# ML estimates for known or invented materials (not first-principles results)

largely disordered Zr3Ba in contact with a-ZrO2, with 7 interfacial O atoms per nm² by ML-r²SCAN (remark: a learned potential made the glass; this method failed a lab check) → WF_eff 3.41 eV
Pt3Bi in contact with a-Al2O3 by ML-r²SCAN (remark: a learned potential made the glass; this method failed a lab check) → WF_eff 4.52 eV
crystalline Ta3Zn in contact with a-HfO2, with 7 interfacial O atoms per nm² by ML-r²SCAN (remark: a learned potential made the glass; this method failed a lab check) → WF_eff 3.90 eV
Ta3Sc in contact with a-Al2O3 by ML-r²SCAN (remark: a learned potential made the glass; this method failed a lab check) → WF_eff 3.58 eV